Estimated by a model fitted to DFT

Crystal & Space group & Case & Method & Remark & Result \\
\hline
HfZrO4 & Pc & In on the Zr site paired with interstitial C, an ordered alloy & ML-HSE06 & shallow levels aren't counted & transition level above valence band (0/-1) 3.33 eV \\
monoclinic HfO2 & P21/c & nearest-neighbor pair of a C interstitial and Lu replacing a Hf atom & estimated HSE06 & - & binding energy (attraction positive) for Lu_Hf(-1) + C_i(-2) → Lu_Hf–C_i(-3) -0.2 eV \\
4H-SiC & P63mc & complex of Sc at a C site and a F atom at an interstitial site & ML-estimated HSE06 & shallow levels aren't counted & transition level above valence band (-1/-2) 2.46 eV \\
Al2O3 & - & interstitial Mn [+4], θ-phase & ML-predicted r2SCAN & - & energy barrier for diffusion (excluding formation) 1.71 eV \\